A fitted model's guesses for possibly hypothetical materials (not calculations).

formula & symmetry & case & functional & valence band maximum below the vacuum level [eV] \\
\hline
strontium rhodium sulfide SrRh2S4 & #62 & (1 0 0) slab & ML-r2SCAN meta-GGA & 3.5 \\
Tl9BiTe6 & I4/m & (001) surface & ML-r2SCAN+rVV10 & 4.4 \\
CuCdAuSiSe4(1 1 0) surface & #36 & - & ML-r2SCAN meta-GGA & 5.2 \\
rhodium molybdenum fluoride RhMoF6 & #148 & (22-43) slab & ML-r2SCAN+rVV10 & 6.4 \\
K2LiVO4 & Cmc21 & (131) surface & ML-r2SCAN meta-GGA & 5.1 \\
Sc2SbS5(0 0 1) surface & #2 & - & ML-r2SCAN+rVV10 & 5.9 \\
TlOBr(1 0 0) surface & #198 & - & ML-r2SCAN+D4 & 7.1 \\
ScSbO3(0 1 0) surface & #33 & - & ML-r2SCAN meta-GGA & 6.0 \\
zirconium palladium oxide ZrPdO4 & #13 & (1 1 0) slab & ML-r2SCAN meta-GGA & 6.8 \\
silver tantalum oxide AgTaO3 & #216 & (1 1 0) slab & ML-r2SCAN meta-GGA & 6.4 \\
barium strontium antimonide Ba2SrSb2 & #14 & (1 0 -2) slab & ML-r2SCAN meta-GGA & 3.1 \\
ScPO4(1 1 0) surface & #62 & - & ML-r2SCAN+U & 7.9 \\